In place of calculations or measurements, all entries below give a machine-learned model's estimate of what the named method would yield. Some random noise has been added.

The estimated r2SCAN+rVV10 work of separation for Nb(110) in contact with SrO-ended SrTiO3(001) across an interface containing 2.6 atoms/nm² of fluorine (remark: this method failed a lab check: a work of adhesion's change between two substrates) is 1.08 J/m^2.
The predicted work of adhesion (energy per area to part the interface into relaxed surfaces, leaving the impurity where the energy is lower) for the interface between Ag(001) and Ru-ended RuSi(111) containing chlorine at 12.8 atoms per nm² (remark: this method has passed no lab check, and failed one on pairs that react), using estimated r2SCAN+rVV10, is about 1.9 J/m^2.
With the estimated r2SCAN+rVV10 functional, the interfacial work of separation (both surfaces relaxed, impurity retained by the one that binds it more strongly) for an interface holding sulfur at an areal density of 7.2 nm^-2 between Pb(001) and TaSi2(10-11) (remark: this method has passed no lab check, and failed one on pairs that react) works out to 0.5 J/m^2.
The estimated r²SCAN prediction for the relaxed interfacial work of separation of a film of W(110) on ScB2(10-11) with 8.4 atoms of nitrogen per square nanometre at the interface (remark: not checked against measurements) is 3.06 J/m^2.
With exchange and correlation described by estimated r2SCAN+rVV10, the relaxed work of separation (cost per unit area of detaching the film, with the impurity on the more favourable face) for the Bi(0001)/N-ended tungsten carbide-type TaN(10-12) interface with 1.1e15 chlorine atoms per square centimetre (remark: this method has passed no lab check, and failed one on pairs that react) is 1.01 J/m^2.
In estimated r2SCAN+rVV10, the film-substrate work of separation (including relaxation, with the impurity remaining on the surface where it is more stable) associated with the NiAl(110)/Sc-ended ScB2(11-21) stack with an amount of boron equivalent to 0.43 ML between the layers (remark: this method has passed no lab check, and failed one on pairs that react) is 3.40 J/m^2.
Based on estimated r2SCAN+rVV10, the relaxed work of adhesion for the RuAl(110)/TaB(111) junction incorporating an amount of nitrogen equivalent to 1/2 ML (remark: this method has passed no lab check, and failed one on pairs that react) is estimated at 2.82 J/m^2.
As for the NiAl(110)/TiB(101) stack with an amount of carbon equivalent to 0.58 ML between the layers (remark: not checked against measurements), the impurity-modified work of separation with estimated r²SCAN comes out at 2.0 J/m^2.
Here the film-substrate work of separation (including relaxation, with the impurity remaining on the surface where it is more stable) for the Pd(001)/rutile-type TiO2(110) boundary decorated with 11.8 atoms/nm² of carbon (remark: this method failed a lab check: a work of adhesion's change between two substrates) is given by estimated r2SCAN+rVV10 as about 1.2 J/m^2.
Modelling WO3(001) covered first with sulfur at a dose of 6.5e14 cm^-2 and then with CuAu(101) (remark: this method failed a lab check: a work of adhesion's change between two substrates) with estimated r2SCAN+rVV10, one finds that the relaxed separation energy per unit area is 0.3 J/m^2.
For the Fe(110)/WO3(001) stack with nitrogen impurities at 3.7e14 cm⁻² between the layers (remark: not checked against measurements), estimated r²SCAN gives the relaxed work of separation (cost per unit area of detaching the film, with the impurity on the more favourable face) as 1.7 J/m^2.
The relaxed separation energy per unit area for the interface between Cu(111) and Ti2N(111) containing a sheet density of 1.1e15 sulfur atoms per cm² (remark: not checked against measurements), according to estimated r²SCAN, is 1.2 J/m^2.
The impurity-modified work of separation for Au(111)/ReO3(110) with silicon at a coverage of 0.91 ML between film and substrate (remark: this method has passed no lab check, and failed one on pairs that react), according to estimated r2SCAN+rVV10, is about 1.52 J/m^2.
This section concerns the Sb(0001)/LaPO4(010) junction incorporating 11.6 hydrogen atoms per square nanometre (remark: not checked against measurements), whose relaxed work of separation (impurity left on the energetically preferred surface) in estimated r²SCAN is about 0.13 J/m^2.
The estimated r²SCAN functional places the separation energy per unit area (after relaxation, impurity kept on the side that minimizes the energy) for Mg(0001) on TiN(001) with 12.2 manganese atoms per square nanometre where the two meet (remark: not checked against measurements) at 2.5 J/m^2.
We report the estimated r2SCAN+rVV10 impurity-modified work of separation for TiN(001)/AlF3(01-12) with 12.5 atoms/nm² of carbon between film and substrate (remark: this method failed a lab check: a work of adhesion's change between two substrates) as about 0.42 J/m^2.
In this work, the relaxed interfacial work of separation for CuPd(110) in contact with PtCoO2(01-12) across an interface containing a sheet density of 1.9e14 oxygen atoms per cm² (remark: this method has passed no lab check, and failed one on pairs that react) at the estimated r2SCAN+rVV10 level is about 1.86 J/m^2.
